Output of a DFT surrogate for materials that may not exist (not calculations)

According to ML-r2SCAN meta-GGA, CdIn2Sr5 [I4/mcm, tetragonal] has a reflectance at a wavelength of 450 nm of 53.4 %.